Estimates, from a fitted model

For each compound: ML-estimated melting point [K]; ML-estimated elastic modulus [GPa]
F: 78.0 9
TcHO₄ [I4₁/a]: 490 29
Cu₃Nb: 1383 160
ScCo₂Ge₂: 1603 180
BeIr: 2358 330
Hf4Zr5C9: 3716 420
DyZn₂ [Imma]: 1333 100
CsMgBr₃: 811 18